Formula, Space group, System, Theory, Remark, Result
C24F16I2CuB2O4, P-1, -, ML-r2SCAN+rVV10, -, hole mass 6.6 m_e
CdBaGe2P4, I-4, -, ML-r²SCAN, -, mean linear thermal expansion at 300 K 9.7 ppm/K
Zn3IrSr2, Fmmm, -, ML-r²SCAN, -, formation energy -0.27 eV per atom
calcium pyroantimonate, Imma, C_Sb defect, ML-r2SCAN with HSE06 band edges, further charges may be stable, transition level above valence band (0/-1) 1.49 eV